triclinic Cs2La2Be3Pd10N2 in P-1, No. 2 was studied in ML-DFT (r2SCAN), where its modulus of elasticity in shear equals 19.7 GPa.
Vacancy-mediated O self-diffusion in orthorhombic SrCO3 in Pnma, No. 62 (ion charge: -2, path: the easiest) was studied in ML-r2SCAN on a learned potential's paths, where its migration energy equals 0.62 eV.
Within ML-DFT (r2SCAN), Ru2B3 on ZnO(10-10) is found to have an interface energy E_int of 1.12 J m⁻².
the LiTaO3(11−20)/Mo(110) interface was studied in ML-r2SCAN+rVV10 with HSE06 band edges, where its Ec − EF at the interface equals 1.18 eV.
Within ML-DFT (r2SCAN), VNi2Ga on SiGe(001) is found to have an interface energy E_int of 0.37 J m⁻².
monoclinic KRb2In2As4S12 in P2_1/c, No. 14 was studied in ML-r2SCAN+rVV10, where its electron effective mass equals 2.34 m₀.
Within ML-DFT (r2SCAN), amorphous germanium-tellurium-selenium (17 at.% Ge, 31 at.% Te and 52 at.% Se) (remark: a learned potential made the glass) is found to have a DC dielectric constant of 14.2.
Within ML-DFT (r2SCAN), Pd3Pt3Pb2Si in P-62m is found to have an E_f of -0.37 eV atom⁻¹.
Within ML-DFT (r2SCAN), triclinic MgS2O6·6H2O in P-1, No. 2 (remark: without LO-TO splitting) is found to have a highest Γ-point phonon frequency of 3694 cm^-1.
hexagonal WIrAs2 in P6_3/mmc, No. 194 was studied in ML-PBEsol+SOC, where its intrinsic resistivity at 300 K equals 49 micro-ohm cm.
two-layer NbCrSe5 was studied in ML-r2SCAN+rVV10 (remark: this method failed a lab check), where its energy per unit area required to separate the layers equals 0.411 J m⁻².
Within ML-DFT (r2SCAN), Li3Ca2Co2Ge3F25 in C2/c is found to have a hole mass of 41 m₀.
Within ML-DFT (r2SCAN), orthorhombic RbNa3Po8N12O48 in P2_12_12_1, No. 19 (T = 300 K) is found to have a kL (no isotope scattering) of 0.58 W/mK.
Within ML-r2SCAN+U, trigonal Rb2Li3Np3InBr18 in P-31c, No. 163 is found to have an incompressibility of 12.4 GPa.
Within ML-r2SCAN+rVV10, monoclinic MgAl2I8 in C2/c, No. 15 is found to have a hole mass of 2.88 m₀.
Within ML-DFT (r2SCAN), In16Pd3Pt3 in P-62m is found to have a predicted band gap of 0.00 eV.
M-SmTaO4 was studied in ML-DFT (r2SCAN), where its electron effective mass equals 1.39 m₀.
Within ML-DFT (r2SCAN), MoN on 3C-SiC(110) is found to have an interface energy E_int of -2.05 J m⁻².
The Al–Te antisite pair in orthorhombic Y2Al2Te2IrO13 in Imm2, No. 44 (charge: 0) was studied in ML-DFT (r2SCAN), where its energy required to interchange two atoms on nearby lattice sites equals 1.21 eV.
orthorhombic Mg3Rh4Sb4 in Immm, No. 71 was studied in ML-DFT (r2SCAN), where its E_f equals -0.49 eV atom⁻¹.
Within ML-DFT (r2SCAN), a dilute Cr solute in Zn in Im-3m is found to have a ΔH_sol (elemental solute reference) of 0.34 eV.
the BaAg2(011) (Imma)/LaOS(201) (Cmce) contact was studied in ML-r2SCAN+rVV10 with HSE06 band edges (remark: this method failed a lab check), where its Ec − EF at the interface equals 0.74 eV.
Within ML-DFT (r2SCAN), cubic La6Sn7Ir8Ru in I-43m, No. 217 is found to have an intrinsic resistivity at 300 K of 166 micro-ohm cm.
tetragonal LaNi2GaSi in P4/nmm, No. 129 was studied in ML-DFT (r2SCAN), where its Drude plasma energy ħΩ_p equals 4.27 eV.